Estimated by a model fitted to DFT

film of trigonal calcium magnesium nitride (10-11) on indium monoselenide (0001) (P-6m2) / ML-predicted r2SCAN+rVV10 / work of separation 0.44 J/m²